Within ML-r²SCAN+U, F6 Mn1 Ru1 [Fm-3m] is found to have a bulk modulus of 79 GPa.
Fe4 Hf3 Ta1 [P4/mmm] was studied in ML-r²SCAN, where its C44 equals 64.8 GPa.
Within ML-r²SCAN+rVV10, S7 Se1 [C2/c] is found to have a DOS effective mass m*_DOS (holes) of 2.74 m_e.
Within ML-r²SCAN, Bi1 O9 Ta3 [Pnma] is found to have an energy of cohesion of 6.78 eV/atom.